Machine-learning estimates, not calculations

crystal, space group, system, theory, remark, result
wurtzite GaN, P63mc, Cl at an interstitial site and C on the N sublattice side by side, ML-predicted HSE06, shallow levels aren't counted, +2/+1 level relative to the VBM 0.1 eV
m-ZrO2, -, nearest-neighbour configuration of interstitial Li and an interstitial Co atom, estimated HSE06, shallow levels aren't counted, (+3/+2) level measured from the valence band maximum 2.46 eV
c-BN, -, complex of a Be_B substitution and Sr on the B site, surrogate HSE06, shallow levels aren't counted, energy of the +1/0 transition above the valence band top 0.39 eV
InGaZnO4, P2/m, "nearest-neighbor pair of a V_In vacancy and S on the O site, an ordered alloy", ML-predicted HSE06, shallow levels aren't counted, transition level above valence band (+4/+3) 0.58 eV
diamond, -, interstitial Cu next to interstitial H, ML-HSE06, shallow levels aren't counted, thermodynamic charge transition level (+1/0) from the valence band 1.55 eV
polar orthorhombic HfO2, Pca21, 1NN complex of a single Mn interstitial with F occupying one O site, ML-estimated HSE06, shallow levels aren't counted, position of the -2/-3 level above the VBM 5.74 eV
3C-SiC, -, H interstitial beside As replacing a C atom, ML-estimated HSE06, shallow levels aren't counted, ε(+2/0) above the valence band maximum 1.16 eV
cubic Y2O3, Ia-3, nearest-neighbor pair of substitutional W on the Y sublattice and substitutional Cl on the O sublattice, surrogate HSE06, shallow levels aren't counted, transition level above valence band (+1/0) 4.55 eV
hexagonal La2O3, -, H interstitial beside substitutional Ca on the La sublattice, ML-estimated HSE06, shallow levels aren't counted, +1/0 ionization level above the VBM 0.61 eV
bixbyite In2O3, -, calcium atom occupying an indium site next to niobium substituting for indium, surrogate HSE06, shallow levels aren't counted, "+2/+1 level, VBM-referenced 0.04 eV"
alpha-quartz GeO2, P3121, As_Ge-C_Ge complex, ML-predicted HSE06, shallow levels aren't counted, transition level above valence band (+1/-1) 4.05 eV
α-Al2O3, -, N on O's site next to Si on O's site, ML-estimated HSE06, shallow levels aren't counted, transition level above valence band (0/-1) 4.07 eV
α-quartz SiO2, -, nearest-neighbour configuration of a single Cd atom replacing Si and the As-on-O substitution, ML-HSE06, shallow levels aren't counted, transition level above valence band (+2/+1) 1.6 eV
2H-WSe2, P63/mmc, Ti atom occupying a W site paired with the W vacancy, ML-predicted HSE06, shallow levels aren't counted, transition level above valence band (-2/-3) 1.34 eV
HfZrO4, Pc, "Li on Hf's site next to P on O's site, an ordered alloy", ML-predicted HSE06, shallow levels aren't counted, transition level above valence band (-2/-4) 3.52 eV
β-Ga2O3, -, complex of I on the O site and the Ga vacancy, ML-predicted HSE06, shallow levels aren't counted, thermodynamic charge transition level (+2/+1) from the valence band 1.54 eV